Surrogate-model predictions

monoclinic ZrO2 in P21/c, N on O's site next to Zn on Zr's site by ML-estimated HSE06 -> Eb for neutral defects (energy cost of separating the pair) 3.34 eV
Si, I–N complex (I_Si–Nᵢ) by ML-estimated HSE06 -> Eb for (I_Si–Nᵢ)⁰ formed from I_Si⁺¹ + Nᵢ⁻¹ (energy cost of separating the pair) 1.36 eV
cubic diamond (C), Cl–Na complex (Clᵢ–Naᵢ) by surrogate HSE06 -> Eb for (Clᵢ–Naᵢ)⁺¹ formed from Clᵢ⁰ + Naᵢ⁺¹ (energy cost of separating the pair) 0.97 eV
4H-CSi in P6₃mc, Sn–Fe complex (Sn_C–Feᵢ) by ML-predicted HSE06 -> Eb for (Sn_C–Feᵢ)⁺² formed from Sn_C⁺¹ + Feᵢ⁺¹ (energy cost of separating the pair) 0.46 eV
AlN, In–N complex (In_Al–Nᵢ) by ML-estimated HSE06 -> Eb for EF at the VBM (energy cost of separating the pair) -0.05 eV
Si2N2O in Cmc21, C on N's site next to Sb on Si's site by surrogate HSE06 -> Eb for EF at the VBM (energy cost of separating the pair) 0.21 eV
alpha-Al₂O₃, Y–Cr complex (Y_Al–Crᵢ) by ML-estimated HSE06 -> Eb for EF at the CBM (energy cost of separating the pair) 0.7 eV
monoclinic HfO2 in P21/c, Ca on Hf's site next to Te on O's site by estimated HSE06 -> Eb for EF at the CBM (energy cost of separating the pair) 0.27 eV
beta-Ga2O3 in C2/m, vacancy of Ga next to interstitial Cr by ML-HSE06 -> Eb for EF at midgap (energy cost of separating the pair) 4.4 eV
bixbyite In₂O₃, C–N complex (C_In–Nᵢ) by ML-HSE06 -> Eb for (C_In–Nᵢ)⁺³ formed from C_In⁺¹ + Nᵢ⁺² (energy cost of separating the pair) 1.52 eV
zinc blende SZn in F4̄3m, C–Mn complex (Cᵢ–Mnᵢ) by ML-estimated HSE06 -> Eb for (Cᵢ–Mnᵢ)⁺² formed from Cᵢ⁺¹ + Mnᵢ⁺¹ (energy cost of separating the pair) 0.9 eV
CuAu-I ordered In₀.₅Ga₀.₅As in P4̄m2, Li–vacancy complex (LiIn–VAs), modeled as an ordered alloy by ML-HSE06 -> Eb for (Li_In–V_As)⁻¹ formed from Li_In⁻² + V_As⁺¹ (energy cost of separating the pair) 1.01 eV